# Machine-learning estimates for real and hypothetical materials (not first-principles results)

ML-r2SCAN with HSE06 band edges gives substitutional Nb on the Si site in tetragonal Be₂SnSiAs₄ [#82] (at the chemical potential limit most favorable to the defect) (remark: further charges may be stable) a defect formation energy at mid-gap of 2.11 eV.